Rough figures, taken from calculations and perturbed at random

{"formula": "HfO2", "sg": "Pca21", "case": "complex of substitutional strontium on the hafnium sublattice and titanium substituting for hafnium", "xc": "approximate HSE06", "binding energy of the complex formed via Sr_Hf(-2) + Ti_Hf(-2) → Sr_Hf–Ti_Hf(-4) [eV]": -0.31}
{"formula": "monoclinic ZrO2", "sg": "P21/c", "case": "C_O-Ti_Zr complex", "xc": "approximate HSE06", "binding energy (positive if they attract) (C_O(+2) + Ti_Zr(0) → C_O–Ti_Zr(+2)) [eV]": 1.84}